Estimates for ideal, clean interfaces

formula  method  remark  W$_{sep}$ [J/m2]
film of tetragonal Mo$_{5}$Si$_{3}$(101) on B2 PrHg(111)  ML-predicted r2SCAN+rVV10  -  2.89
film of cubic LuPd(110) on Fe2P-type Pd$_{2}$Si(10$\bar{1}$0)  ML-predicted r2SCAN+rVV10  -  3.26
corundum-structured In$_{2}$O$_{3}$(11$\bar{2}$0) with a Rh(001) overlayer  ML-predicted r2SCAN+rVV10  this method failed a lab check: a work of adhesion's change between two substrates  2
Pnma CaTiO3(010) on Fm-3m HoN(100)  ML-predicted r2SCAN+rVV10  -  1.72
film of cubic ScPt$_{3}$(111) on rhombohedral Fe$_{2}$O$_{3}$(01$\bar{1}$2)  ML-predicted r2SCAN+rVV10  this method failed a lab check: work of separation  2.19
film of tetragonal Ba$_{3}$In$_{2}$O$_{6}$(001) on P-AuBr(001)  ML-predicted r2SCAN+rVV10  -  0.3
film of rhombohedral Y$_{2}$C(10$\bar{1}$4) on cubic Laves phase PrMg$_{2}$(110)  ML-predicted r2SCAN+rVV10  -  1.57
film of cubic Si(111) on cubic K$_{2}$O(111)  ML-predicted r2SCAN+rVV10  -  0.54